compound, space group, theory, onset of direct absorption at 10 per μm [eV]
Sn5TeS4, I4, ML-r2SCAN+rVV10 shifted to the HSE06 gap, 1.16
CoV3O9, C2/c, ML-r2SCAN shifted to the HSE06 gap, 3.55
Fe3MnPtO6, C2, ML-r2SCAN shifted to the HSE06 gap, 2.38
Ba2TeSe, P63/mmc, ML-r2SCAN+rVV10 shifted to the HSE06 gap, 3.11
MgCuF4, C2/m, ML-r2SCAN+rVV10 shifted to the HSE06 gap, 6.42
Cr3Sb(NbO4)4, Pm, ML-r2SCAN+U shifted to the HSE06 gap, 2.74
V2Co2GaSb, I-42d, ML-r2SCAN shifted to the HSE06 gap, 1.77
Ba2Sr4Eu2Ti5Ni2O21, P4/mmm, ML-r2SCAN shifted to the HSE06 gap, 3.02
Nb3AsO9, Cc, ML-r2SCAN shifted to the HSE06 gap, 4.17
C7H11ClSrN2O, P-1, ML-r2SCAN+rVV10 shifted to the HSE06 gap, 4.77
BaNi2TeO6, R3, ML-r2SCAN+U shifted to the HSE06 gap, 4.67
Ba2BiTaO6, Imma, ML-r2SCAN+U shifted to the HSE06 gap, 4.11